Estimates for ideal, clean interfaces

film of lead fluorobromide (001) on zinc telluride (100)
functional: ML-r2SCAN+rVV10
work of separation: 0.45 J/m2

lead (111) on dimolybdenum boride (101)
functional: ML-r2SCAN+rVV10
remark: this method has passed no lab check, and failed one on pairs that react
work of separation: 2.31 J/m2

film of lithium sulfide (110) on silver copper sulfide (010)
functional: ML-r2SCAN+rVV10
work of separation: 0.37 J/m2

film of yttrium phosphide (100) on titanium monoboride (001)
functional: ML-r2SCAN+rVV10
work of separation: 1.94 J/m2

film of Mo3Al2C (100) on LiZn (100)
functional: ML-r2SCAN+rVV10
work of separation: 3.1 J/m2

Ba(110) on KCl(110) (rock salt structure)
functional: ML-r2SCAN+rVV10
remark: this method failed a lab check: a work of adhesion's change between two substrates
work of separation: 0.41 J/m2

film of niobium digermanide (10-10) on palladium (111)
functional: ML-r2SCAN+rVV10
work of separation: 3.78 J/m2

film of aluminum phosphide (110) on Gd3NbO7 (100)
functional: ML-r2SCAN+rVV10
work of separation: 1.46 J/m2

film of ruthenium aluminide (100) on Pt5Se4 (001)
functional: ML-r2SCAN+rVV10
work of separation: 2.83 J/m2

P-3m1 SnSe2(0001) on P42/nmc HfO2(001)
functional: ML-r2SCAN+rVV10
work of separation: 0.27 J/m2

film of Zr3Si (100) on Cu3Sn (001)
functional: ML-r2SCAN+rVV10
work of separation: 2.78 J/m2

Fd-3m Fe3O4(100) on P-1 Nb2Se9(001)
functional: ML-r2SCAN+rVV10
remark: this method failed a lab check: work of separation
work of separation: 0.78 J/m2

film of lutetium (0001) on dititanium nitride (110)
functional: ML-r2SCAN+rVV10
work of separation: 3.43 J/m2

film of niobium diselenide (0001) on iron (110)
functional: ML-r2SCAN+rVV10
work of separation: 1.84 J/m2

film of gallium fluoride (0001) on ZnO2H2 (010)
functional: ML-r2SCAN+rVV10
work of separation: 1.82 J/m2

film of tantalum (111) on platinum manganese (110)
functional: ML-r2SCAN+rVV10
work of separation: 4.22 J/m2

film of BaAg2 (011) on ruthenium dioxide (110)
functional: ML-r2SCAN+rVV10
work of separation: 1.97 J/m2

film of ruthenium diboride (001) on calcium titanate (010)
functional: ML-r2SCAN+rVV10
remark: this method failed a lab check: work of separation
work of separation: 1.92 J/m2

film of Nb2AlC (0001) on SmRh (111)
functional: ML-r2SCAN+rVV10
work of separation: 3.78 J/m2

film of hafnium digermanide (001) on BaMg2Sb2 (10-11)
functional: ML-r2SCAN+rVV10
remark: this method failed a lab check: work of separation
work of separation: 1.02 J/m2

film of Hf2Te (001) on sodium telluride (110)
functional: ML-r2SCAN+rVV10
remark: this method failed a lab check: work of separation
work of separation: 0.47 J/m2

film of strontium disulfide (112) on niobium iron antimonide (110)
functional: ML-r2SCAN+rVV10
work of separation: 2.33 J/m2

film of platinum ditelluride (0001) on lanthanum dihydride (110)
functional: ML-r2SCAN+rVV10
work of separation: 1.15 J/m2

film of niobium tetratelluride (100) on holmium monotelluride (100)
functional: ML-r2SCAN+rVV10
work of separation: 0.82 J/m2